Approximate values: calculated results with some random noise added.

According to approximate r2SCAN+rVV10 with HSE06 band edges, the conduction band offset ΔE_c (positive if lower in the bottom layer) for a WSeS/SbI3 heterobilayer equals about -0.24 eV.
Approximate r2SCAN+rVV10 with HSE06 band edges conduction band offset ΔE_c (positive if lower in the bottom layer) for an In2Se3-tet/PtS2 heterobilayer: about 0.35 eV.
The approximate r2SCAN+rVV10 with HSE06 band edges result for the conduction band offset ΔE_c (positive if lower in the bottom layer) of a WSeS/MoS2 heterobilayer is about -0.41 eV.
Note on WTe2 on MoTeS (remark: unreliable, as it has next to no gap): conduction band offset ΔE_c (positive if lower in the bottom layer) with approximate r2SCAN+rVV10 with HSE06 band edges is 1.18 eV.
The approximate r2SCAN+rVV10 with HSE06 band edges number for the conduction band offset ΔE_c (positive if lower in the bottom layer) of a GaSe/WTe2 heterobilayer is 0.2 eV.
For a WTeS/PdS2 heterobilayer, approximate r2SCAN+rVV10 with HSE06 band edges gives the conduction band offset ΔE_c (positive if lower in the bottom layer) as about -0.09 eV.
As for a W0.75Mo0.25Te2/Bi2Se3 heterobilayer (remark: unreliable, as it has next to no gap), the conduction band offset ΔE_c (positive if lower in the bottom layer) with approximate r2SCAN+rVV10 with HSE06 band edges comes out at about 2.03 eV.
Checked the approximate r2SCAN+rVV10 with HSE06 band edges conduction band offset ΔE_c (positive if lower in the bottom layer) for PtTe2 on HfSe2 (remark: unreliable, as it has next to no gap) and got 1.2 eV.
For a MgI2/CaFI heterobilayer, approximate r2SCAN+rVV10 with HSE06 band edges gives the conduction band offset ΔE_c (positive if lower in the bottom layer) as -1.2 eV.
The approximate r2SCAN+rVV10 with HSE06 band edges number for the conduction band offset ΔE_c (positive if lower in the bottom layer) of a PtTeS/WSi2N4 heterobilayer (remark: unreliable, as it has next to no gap) is about -2.32 eV.
For an arsenene/InSe heterobilayer, approximate r2SCAN+rVV10 with HSE06 band edges gives the conduction band offset ΔE_c (positive if lower in the bottom layer) as about 0.2 eV.
With the approximate r2SCAN+rVV10 with HSE06 band edges functional, the conduction band offset ΔE_c (positive if lower in the bottom layer) for an In2Se3-tet/ZrS3 heterobilayer works out to about 0.6 eV.
Going by approximate r2SCAN+rVV10 with HSE06 band edges, the conduction band offset ΔE_c (positive if lower in the bottom layer) for BiOCl on HfNBr should be -0.79 eV.
Density functional theory with approximate r2SCAN+rVV10 with HSE06 band edges puts the conduction band offset ΔE_c (positive if lower in the bottom layer) for an YOI/SnS2 heterobilayer at about 2.0 eV.
Approximate r2SCAN+rVV10 with HSE06 band edges conduction band offset ΔE_c (positive if lower in the bottom layer) for MoSSe on ZrSe2: 1.37 eV.
We report the approximate r2SCAN+rVV10 with HSE06 band edges conduction band offset ΔE_c (positive if lower in the bottom layer) for a SrFI/HfSe3 heterobilayer as about 3.0 eV.
